Properties predicted by machine learning (not first-principles results)

Hg2CuF6 in Cmce, (100) surface, from the bulk band edges by ML-r²SCAN -> IP 7.67 eV